Machine-learning estimates for known or invented materials (not calculations).

## PdBi2/ML InSe contact
ML-r²SCAN+rVV10 with HSE06 band edges results
remark: this method failed a lab check
φBn: 0.08 eV

## Mo(110)/ML SnS2 contact
ML-r²SCAN+rVV10 with HSE06 band edges results
remark: this method failed a lab check
φBn: 0.98 eV

## monolayer PdSe2 on Al(111)
ML-r²SCAN+rVV10 with HSE06 band edges results
remark: this method failed a lab check
φBn: 0.93 eV

## monolayer MoSSe (Se side down) on TiS2
ML-r²SCAN+rVV10 with HSE06 band edges results
remark: this method failed a lab check
φBn: 1.81 eV

## monolayer HfSe2 on RuAl(110)
ML-r²SCAN+rVV10 with HSE06 band edges results
remark: this method failed a lab check
φBn: 0.29 eV

## monolayer WSSe (Se side down) on Rh(111)
ML-r²SCAN+rVV10 with HSE06 band edges results
remark: this method failed a lab check
φBn: 1.14 eV

## Fe(100)/ML Bi2Se3 contact
ML-r²SCAN+rVV10 with HSE06 band edges results
remark: this method failed a lab check
φBn: -0.52 eV

## Fe(100)/ML SnSe contact
ML-r²SCAN+rVV10 with HSE06 band edges results
remark: this method failed a lab check
φBn: 0.59 eV

## monolayer BiOCl on Rh(110)
ML-r²SCAN+rVV10 with HSE06 band edges results
remark: this method failed a lab check
φBn: -0.22 eV

## TiSe2/ML Bi2Se3 contact
ML-r²SCAN+rVV10 with HSE06 band edges results
remark: this method failed a lab check
φBn: 0.00 eV

## Sn(101)/ML TiS3 contact
ML-r²SCAN+rVV10 with HSE06 band edges results
remark: this method failed a lab check
φBn: 0.22 eV

## monolayer ZrSe2 on Fe(110)
ML-r²SCAN+rVV10 with HSE06 band edges results
remark: this method failed a lab check
φBn: 0.31 eV